Machine-learning estimates, not calculations

Within ML-estimated r²SCAN+rVV10, Ni(001) in contact with calcium hexaboride-structured LaB₆(111) (remark: this method has passed no lab check, and failed one on pairs that react) is found to have a work of separation of 3.1 J/m².
a film of Rh(111) on Pd(100) was studied in ML-estimated r²SCAN+rVV10, where its work of separation equals 4 J/m².
Within ML-estimated r²SCAN+rVV10, Cmc21 Si2N2O(110) on P-43m Cu3VS4(110) is found to have a work of separation of 1.1 J/m².
a film of Sn(110) on TmNiSb(110) was studied in ML-estimated r²SCAN+rVV10 (remark: this method failed a lab check: work of separation), where its work of separation equals 1.8 J/m².
Within ML-estimated r²SCAN+rVV10, a film of ZnGeP₂(110) on KBrO₃(112̄0) is found to have a work of separation of 1 J/m².
a film of HoS(100) on SrMoO₄(001) was studied in ML-estimated r²SCAN+rVV10 (remark: this method failed a lab check: work of separation), where its work of separation equals 1.4 J/m².
a film of Cu(110) on Cu₂CdSnTe₄(103) was studied in ML-estimated r²SCAN+rVV10 (remark: this method failed a lab check: work of separation), where its work of separation equals 1.7 J/m².
Within ML-estimated r²SCAN+rVV10, a film of MgCu₂(111) on Bi₂Te₂Se(0001) (remark: this method failed a lab check: work of separation) is found to have a work of separation of 1 J/m².
Within ML-estimated r²SCAN+rVV10, a film of ScPt₃(111) on TaS₂(0001) is found to have a work of separation of 2.2 J/m².
Within ML-estimated r²SCAN+rVV10, a film of Bi(011̄2) on NaO(101̄0) (remark: this method failed a lab check: work of separation) is found to have a work of separation of 0.6 J/m².
Within ML-estimated r²SCAN+rVV10, P4/mmm TiAl(101) on P63/mmc Hf(10-10) is found to have a work of separation of 3.7 J/m².
Within ML-estimated r²SCAN+rVV10, a film of KMgH₃(100) on VFeSb(110) is found to have a work of separation of 0.9 J/m².